Estimates, from a fitted model

For each compound: ML-estimated band-gap energy [electron volts]; ML-estimated enthalpy of formation from the elements [eV/atom]
K$_{0.9}$Cs$_{0.1}$O$_{2}$ | 1.77 -1.0
K$_{2}$HgS$_{2}$ | 2.85 -1.0
Sb$_{0.97}$Bi$_{0.03}$H$_{5}$ | 4.48 0.25
Tm6In32S21 | 1.01 -0.78
Pb$_{3}$GaS$_{4}$Cl | 2.01 -0.74
Cs$_{2}$Sb$_{4}$PtO$_{12}$ | 2.14 -1.6
CuRb2S4Ti | 2.09 -1.3
Cu0.95O0.9S0.1 | 1.88 -0.8
Sr3FeSe4F | 1.17 -2.1
Cs1.95Rb0.05HfCl6 | 5.52 -2.4
Cs$_{2}$LiY$_{0.9}$Sc$_{0.1}$Cl$_{6}$ | 7.07 -2.5
Zn$_{6}$O$_{5}$Br$_{2}$ | 3.67 -1.6
InO6SbBa0.12Sr1.88 | 4.01 -2.5
CsHgBiSe$_{3}$ | 1.41 -0.62
CdCu$_{2}$Se$_{2}$ | 1.22 -0.39
Ba$_{0.6}$Sr$_{0.4}$F$_{2}$ | 10.40 -4.2
Y$_{3}$Fe$_{0.025}$SiNi$_{0.475}$S$_{7}$ | 1.92 -1.8
WS$_{0.27}$Se$_{1.73}$ | 1.69 -0.67
RbCo$_{2}$InS$_{5}$ | 1.18 -0.77
MnNb0.3Sb1.7O6 | 2.22 -1.9
AlAgZnSe$_{3}$ | 2.48 -0.77
Ga$_{2}$O$_{2}$Se | 2.67 -1.8
Ga$_{0.6}$Bi$_{1.4}$TeSe$_{2}$ | 0.54 -0.40
Rb2CaCr2O8 (R-3m) | 2.61 -2.3
CuO$_{0.94}$S$_{0.06}$ | 1.74 -0.8
In$_{0.03}$Al$_{0.97}$CuSe$_{2}$ | 2.61 -0.78
La$_{1.88}$Na$_{0.12}$NiO$_{4}$ | 3.69 -3.0
Rb3.8K0.2O6 | 2.06 -1.1
K$_{0.85}$Rb$_{0.15}$Cl (Fm$\bar{3}$m) | 8.18 -2.3
BaMnAl$_{0.04}$In$_{1.96}$S$_{5}$ | 2.04 -1.2
V$_{0.23}$Co$_{0.77}$O$_{2}$ | 1.07 -1.4
Cs$_{2}$MgS$_{2}$ | 3.99 -1.5